Neural-network predictions for materials that may not exist

We ran ML-r2SCAN on Ag2SbCsSe4 (No. 74) and found that its electronic DOS at the Fermi energy is 0.11 per eV per atom.

When Np2PuO7 (No. 1) is calculated with ML-r2SCAN, the magnetic moment per atom is 0.75 μB per atom.

We ran ML-r2SCAN on RuLuPtGa (No. 47) and found that its ħω_p (intraband, unscreened) is 3.5 eV.

When Ba2SnS3F2 (Pnma) (at 300 K) is calculated with ML-r2SCAN+rVV10, the lattice thermal conductivity κL for 100 nm grains is 1.7 W/mK.

We ran ML-r2SCAN+rVV10 on a Sn(110) [I41/amd]/As(0001) [R-3m] stack and found that its work function difference (Sn minus As) is 0.1 eV.

We ran ML-DD-RSH-CAM on Li incorporated on the Mg sublattice in ordered Mg0.5Hg0.5SnAs2 (No. 82) (remark: further charges may be stable) and found that its (0/-1) thermodynamic transition level below the conduction band edge is 0.5 eV.

When LuCu3Te3 (No. 148) is calculated with ML-r2SCAN shifted to the HSE06 gap, the no(589 nm) is 4.1.

We ran ML-r2SCAN on Zr5Co2Al (No. 121) and found that its spin polarisation P(EF) is -2 %.